Machine-learning estimates, not calculations

According to ML-estimated r2SCAN, interstitially diffusing Ru carrying total charge 0 in Al2O3 (R-3c) (corundum) has a long-range migration barrier of 2.11 eV. According to estimated HSE06, mobile interstitial Ti in the 0 charge state in YOF (rhombohedral) has a diffusion barrier of 1.71 eV. According to surrogate r2SCAN, the 0 state of Te substituting N and migrating via a N vacancy in GaN (wurtzite) has a migration barrier of 4.53 eV. According to ML-predicted r2SCAN, the 0 state of Te atom at an interstitial site in HfSiO4 (zircon-type) has a migration barrier of 0.34 eV. At the ML-estimated HSE06 level, interstitially diffusing Se in the 0 charge state in hexagonal La2O3 shows a migration energy of 0.91 eV. According to ML-r2SCAN, C interstitial [0] in Sc2O3 (Ia-3) (bixbyite) has an activation energy for migration of 2.16 eV. At the ML-predicted r2SCAN level, N substituting C and migrating via a C vacancy [+3] in SiC (4H) shows a long-range migration barrier of 4.47 eV. At the surrogate DFT-r2SCAN level, interstitial vanadium diffusion in WS₂ (tungsten disulfide) (P6₃/mmc, No. 194) (bulk 2H, q = +2) shows a migration barrier of 1.33 eV. At the surrogate HSE06 level, W atom at an interstitial site in the +1 charge state in In0.5Ga0.5As, with In and Ga in alternate (001) planes (the real alloy is mostly random) shows an energy barrier for diffusion (excluding formation) of 0.91 eV. According to surrogate r2SCAN, Ti in interstitial configuration, q = +2 in In2O3 (Ia-3) (bixbyite) has an activation energy for migration of 1.61 eV. According to ML-estimated r2SCAN, Cd substituting C and migrating via a C vacancy in the +2 charge state in C (diamond-cubic) has an activation energy for migration of 8.55 eV. According to ML-estimated r2SCAN, beryllium hopping via vacancies in TiN (Fm-3m) (rock-salt, on N's site, paired with a vacancy of N) has a migration barrier of 3.65 eV. At the ML-r2SCAN level, Fe_i in the +2 charge state in zircon, ZrSiO4 shows a long-range migration barrier of 0.55 eV. At the estimated HSE06 level, Zr-site Si with an adjacent Zr vacancy in charge state -4 in tetragonal ZrO2 shows an activation energy for migration of 3.46 eV. According to estimated HSE06, Cd(i) [+2] in MgO (Fm-3m) (rock-salt) has a migration barrier of 0.96 eV. According to surrogate r2SCAN, the +2 state of the S interstitial in Si2N2O (orthorhombic) has a migration enthalpy of 0.92 eV.